Machine-learning estimates for known or invented materials

We ran ML-r2SCAN+rVV10 on Zr–As–Se glass (30 at.% Zr, 18 at.% As and 52 at.% Se) (remark: a learned potential made the glass) and found that its density (d) is 5.16 g/cm3.

When InZrHfOx glass (In:Zr:Hf = 79:13:8) is calculated with ML-r2SCAN+rVV10 (remark: a learned potential made the glass), the density (d) is 6.91 g/cm3.

When amorphous Fe84B10Ta6 is calculated with ML-DFT-r2SCAN (remark: a learned potential made the glass), the density (d) is 8.39 g/cm3.

When Ge₀.₇₃Zr₀.₁₅Hf₀.₀₇Bi₀.₀₅Ox glass is calculated with ML-r2SCAN+rVV10 (remark: a learned potential made the glass), the density (d) is 4.60 g/cm3.

When Ti₀.₇₂Al₀.₂₈Ox glass is calculated with ML-r2SCAN+rVV10 (remark: a learned potential made the glass), the density (d) is 3.75 g/cm3.

We ran ML-DFT-r2SCAN on non-crystalline Al–B (83 at.% Al and 17 at.% B) (remark: a learned potential made the glass) and found that its density (d) is 3.41 g/cm3.

When amorphous Mg61Al23Si16 oxide is calculated with ML-r2SCAN+rVV10 (remark: a learned potential made the glass), the density (d) is 2.94 g/cm3.

When Hf-W-O-N glass (cation ratio Hf:W = 61:39, N/(N+O) = 0.46) is calculated with ML-r2SCAN+rVV10 (remark: a learned potential made the glass), the density (d) is 9.07 g/cm3.